Estimates for ideal, clean interfaces

Q: What does surrogate r2SCAN+rVV10 give for the Pt3Sn(111)/CoSi(001) interface (remark: this method has passed no lab check, and failed one on pairs that react)?
A: The work of separation W_sep is 3.29 J m-2.

Task: estimate the surrogate r2SCAN+rVV10 result for Mo5Si3(100) (I4/mcm) grown on Nb(110) (Im-3m).
Answer: work of separation W_sep 4.79 J m-2

Q: What does surrogate r2SCAN+rVV10 give for Ir(110) (Fm-3m) grown on HgF2(110) (Fm-3m) (remark: this method failed a lab check: work of separation)?
A: The work of separation W_sep is 2.34 J m-2.

Q: What does surrogate r2SCAN+rVV10 give for Pm-3n V3Sn(100) on Fm-3m SrSe(100) (remark: this method failed a lab check: work of separation)?
A: The work of separation W_sep is 0.98 J m-2.

Q: What does surrogate r2SCAN+rVV10 give for YPt2(100) (Fd-3m) grown on ZrB12(100) (Fm-3m)?
A: The work of separation W_sep is 3.89 J m-2.

Q: What does surrogate r2SCAN+rVV10 give for Sn(100) on B-ended TiB2(0001) (aluminium diboride structure) (remark: this method has passed no lab check, and failed one on pairs that react)?
A: The work of separation W_sep is 2.24 J m-2.

Task: estimate the surrogate r2SCAN+rVV10 result for Fm-3m Al(100) on R-3m YOF(0001) (remark: this method failed a lab check: work of separation).
Answer: work of separation W_sep 0.34 J m-2

Q: What does surrogate r2SCAN+rVV10 give for the Os(0001)/TeO2(101) interface (remark: this method failed a lab check: a work of adhesion's change between two substrates)?
A: The work of separation W_sep is 1.13 J m-2.